BaMn2N2 (I4/mmm) by ML-r2SCAN => ⟨ω_ph⟩ 279 cm-1
titanyl sulfate (TiO(SO4)) (Pna2_1) by ML-r2SCAN => ⟨ω_ph⟩ 496 cm-1
Y3InVS7 (P6_3) by ML-r2SCAN => ⟨ω_ph⟩ 200 cm-1
Fr3PO4 (C2/c) by ML-r2SCAN => ⟨ω_ph⟩ 307 cm-1
boron trifluoride (BF3) (Pnma) by ML-r2SCAN+rVV10 => ⟨ω_ph⟩ 503 cm-1
BaCu2P2 (I4/mmm) by ML-r2SCAN => ⟨ω_ph⟩ 163 cm-1
SbCuSe2 (Pnma) by ML-r2SCAN+rVV10 => ⟨ω_ph⟩ 125 cm-1
Y3NS3 (Pnma) by ML-r2SCAN => ⟨ω_ph⟩ 233 cm-1
CuTlSiSe4 (I-4) by ML-r2SCAN => ⟨ω_ph⟩ 161 cm-1
Mn2C (P-3m1) by ML-r2SCAN => ⟨ω_ph⟩ 327 cm-1
YIn2N3 (Pnma) by ML-r2SCAN => ⟨ω_ph⟩ 307 cm-1
ordered Mg0.2Zn0.8Se (I-4) by ML-r2SCAN+rVV10 => ⟨ω_ph⟩ 163 cm-1